{"formula": "YGeBO5", "sg": "C2/c", "xc": "ML-r2SCAN", "mean sound speed [km/s]": 4.50}
{"formula": "NiMn(PO4)2", "sg": "R3", "xc": "ML-r²SCAN+U", "mean sound speed [km/s]": 4.86}
{"formula": "Sn3In2BeRb6Te16", "sg": "P-1", "xc": "ML-r²SCAN+rVV10", "mean sound speed [km/s]": 1.52}
{"formula": "InCu5Ti6", "sg": "Cmmm", "xc": "ML-r2SCAN", "mean sound speed [km/s]": 3.10}
{"formula": "Er3Si4Ni2P2Pt4", "sg": "I-43m", "xc": "ML-r2SCAN", "mean sound speed [km/s]": 2.47}
{"formula": "GaZn2Ir4Ta", "sg": "P4/mmm", "xc": "ML-r2SCAN", "mean sound speed [km/s]": 2.57}
{"formula": "Cs2BiAs2S7", "sg": "P-43m", "xc": "ML-r²SCAN+rVV10", "mean sound speed [km/s]": 1.69}
{"formula": "silver hexachloroplatinate (Ag2PtCl6)", "sg": "Fm-3m", "xc": "ML-r²SCAN+rVV10", "mean sound speed [km/s]": 1.59}
{"formula": "Ca2Ir2Ga3", "sg": "C2/m", "xc": "ML-r2SCAN", "mean sound speed [km/s]": 2.52}
{"formula": "SnNi2Zn10", "sg": "Fmmm", "xc": "ML-r2SCAN", "mean sound speed [km/s]": 2.49}
{"formula": "H6In2N", "sg": "P-3m1", "xc": "ML-r2SCAN", "mean sound speed [km/s]": 1.73}
{"formula": "Pt4La5", "sg": "C2/m", "xc": "ML-r2SCAN", "mean sound speed [km/s]": 1.45}
{"formula": "NbLa4N4", "sg": "I4/m", "xc": "ML-r2SCAN", "mean sound speed [km/s]": 3.25}
{"formula": "CoNb2Ta2Se3S4", "sg": "P1", "xc": "ML-r2SCAN", "mean sound speed [km/s]": 2.83}
{"formula": "SRh2P2", "sg": "I4/mmm", "xc": "ML-r2SCAN", "mean sound speed [km/s]": 3.32}
{"formula": "Al13Ag2", "sg": "P-1", "xc": "ML-r2SCAN", "mean sound speed [km/s]": 3.51}
{"formula": "Cu3CoZr8", "sg": "P4/mmm", "xc": "ML-r2SCAN", "mean sound speed [km/s]": 2.93}
{"formula": "Na6La2Au", "sg": "P6/mmm", "xc": "ML-r2SCAN", "mean sound speed [km/s]": 1.63}
{"formula": "RuFeCrNb4Ta4", "sg": "Imma", "xc": "ML-r2SCAN", "mean sound speed [km/s]": 2.94}
{"formula": "Sn4Fe24Tm5Sb3P14", "sg": "Amm2", "xc": "ML-r2SCAN", "mean sound speed [km/s]": 3.20}
{"formula": "Sn4OS3", "sg": "P-43m", "xc": "ML-r2SCAN", "mean sound speed [km/s]": 1.70}
{"formula": "LaHfBr2", "sg": "P63mc", "xc": "ML-r2SCAN", "mean sound speed [km/s]": 1.87}
{"formula": "HfY2CaSe6", "sg": "R-3m", "xc": "ML-r2SCAN", "mean sound speed [km/s]": 2.31}
{"formula": "Y2HfNbZn5Cr5", "sg": "P-4", "xc": "ML-r2SCAN", "mean sound speed [km/s]": 2.95}